# Values estimated by a neural network for materials that may not exist

* B20H18O [P-1]: ML-r2SCAN + SOC conduction-band spin splitting Δc 0.0 meV
* AsHF4 [P21/c]: ML-r2SCAN + SOC conduction-band spin splitting Δc 0.0 meV
* C14H16CuN2O6 [P21/c]: ML-r2SCAN + SOC conduction-band spin splitting Δc 0.0 meV
* CH2ClBr [Pna21]: ML-r2SCAN + SOC conduction-band spin splitting Δc 8.1 meV
* C10H20Br2InS4 [P2/c]: ML-r2SCAN + SOC conduction-band spin splitting Δc 0.0 meV
* Al4Cd2Hg2Sb4Se3 [Cm]: ML-r2SCAN + SOC conduction-band spin splitting Δc 0.4 meV
* Sr2CaTe3 [Cmc21]: ML-r2SCAN + SOC conduction-band spin splitting Δc 0.0 meV
* Ba2ScGaTe5 [Pnc2]: ML-r2SCAN + SOC conduction-band spin splitting Δc 11.8 meV
* CsNaWSb2 [Cmcm]: ML-r2SCAN + SOC conduction-band spin splitting Δc 0.0 meV
* Ge6B10O21 [P-1]: ML-r2SCAN + SOC conduction-band spin splitting Δc 0.0 meV
* Rb4Au2SbP [Amm2]: ML-r2SCAN + SOC conduction-band spin splitting Δc 5.3 meV
* C16H14ClNO [P21]: ML-r2SCAN + SOC conduction-band spin splitting Δc 0.0 meV
* CsMg4Sb3 [P4/mmm]: ML-r2SCAN + SOC conduction-band spin splitting Δc 0.0 meV
* K6ZnO4 [P63mc]: ML-r2SCAN + SOC conduction-band spin splitting Δc 0.0 meV
* barite-type potassium chlorate(VII): ML-r2SCAN + SOC conduction-band spin splitting Δc 0.0 meV
* LiTiO2(IO3) [P212121]: ML-r2SCAN + SOC conduction-band spin splitting Δc 1.6 meV
* Tl8Pt4Br3Cl4F9 [P21/c]: ML-r2SCAN + SOC conduction-band spin splitting Δc 0.0 meV
* K3Sr2As5C10 [P4/mmm]: ML-r2SCAN + SOC conduction-band spin splitting Δc 0.0 meV
* Ag4ThTe4 [I-42m]: ML-r2SCAN + SOC conduction-band spin splitting Δc 1.0 meV
* Na9Ca6Ta2NbS18 [C2]: ML-r2SCAN + SOC conduction-band spin splitting Δc 0.0 meV
* Na4Tl3Ag2Cl15 [P1]: ML-r2SCAN + SOC conduction-band spin splitting Δc 0.0 meV
* K2NaMg7SiP7 [Ibam]: ML-r2SCAN + SOC conduction-band spin splitting Δc 0.0 meV
* Ba4Ca2Au3N3 [Fmm2]: ML-r2SCAN + SOC conduction-band spin splitting Δc 12.0 meV
* CsNa2Li4B7O14 [P-1]: ML-r2SCAN + SOC conduction-band spin splitting Δc 0.0 meV